Machine-learning estimates, not calculations

Within ML-predicted HSE06, a lithium–tantalum defect pair (Li(i)–Ta(Hf)) in monoclinic hafnium oxide (space group #14) is found to have an association energy (neutral pair from neutral constituents, isolated defects minus complex) of 0.82 eV.

Vanadium at an interstitial site paired with copper at an interstitial site in quartz-type germanium dioxide was studied in ML-HSE06, where its association energy (Cu(i)[+] + vanadium(i)[+] ⇌ (Cu(i)–vanadium(i))[2+], isolated defects minus complex) equals -0.23 eV.

Within ML-predicted r²SCAN, interstitial tin diffusion in fluorite-type calcium fluoride (net charge +4) is found to have a migration barrier of 2.49 eV.

O on C's site next to Zn on C's site in C (space group Fd-3m) was studied in estimated HSE06, where its association energy (O(C)[+] + Zn(C)[−] ⇌ (O(C)–Zn(C))[0], isolated defects minus complex) equals 5.37 eV.

Within estimated HSE06, La on Al's site next to O on Al's site in α-Al2O3 (space group R-3c) is found to have an association energy (EF at the VBM, isolated defects minus complex) of 0.27 eV.

Within surrogate HSE06, a cobalt–silicon defect pair (Co(i)–Si(Ge)) in germanium is found to have an association energy (EF at midgap, isolated defects minus complex) of 0.04 eV.

Within ML-predicted HSE06, a fluorine–beryllium defect pair (F(i)–Be(i)) in alpha-quartz silica (space group #154) is found to have an association energy (neutral pair from neutral constituents, isolated defects minus complex) of 3.86 eV.

Within ML-HSE06, an arsenic–aluminum defect pair (As(Ga)–Al(Ga)) in gallium nitride (remark: shallow levels aren't counted) is found to have a (2+/0) CTL above the VBM of 2.47 eV.

Within surrogate HSE06, a nitrogen–tellurium defect pair (N(i)–Te(C)) in 4H-silicon carbide is found to have an association energy (Te(C)[0] + N(i)[−] ⇌ (Te(C)–N(i))[−], isolated defects minus complex) of 0.42 eV.

Within ML-estimated HSE06, In on Hf's site next to Na on Zr's site in HfZrO4 (space group Pc) (an ordered alloy) is found to have an association energy (In(Hf)[−] + Na(Zr)[0] ⇌ (In(Hf)–Na(Zr))[−], isolated defects minus complex) of 0.53 eV.

Within ML-predicted HSE06, a sodium–carbon defect pair (Na(Be)–C(O)) in bromellite (beryllium oxide) (remark: shallow levels aren't counted) is found to have a (4+/3+) CTL above the VBM of 0.17 eV.

Interstitial scandium diffusion in monoclinic zirconia (triply positive) was studied in surrogate r²SCAN, where its migration barrier equals 2.22 eV.

Within ML-HSE06, an iron–nitrogen defect pair (Fe(i)–N(O)) in β-gallium oxide is found to have an association energy (EF at midgap, isolated defects minus complex) of 0.96 eV.

Within ML-r²SCAN, V(As)-mediated P(As) diffusion in aluminum arsenide (singly positive) is found to have a migration barrier of 2.51 eV.

Interstitial sulfur diffusion in rutile tin dioxide (net charge 0) was studied in ML-predicted r²SCAN, where its migration barrier equals 0.83 eV.

Ga on La's site next to interstitial H in hexagonal La2O3 (space group P-3m1) was studied in estimated HSE06, where its association energy (Ga(La)[0] + H(i)[+] ⇌ (Ga(La)–H(i))[+], isolated defects minus complex) equals 0.65 eV.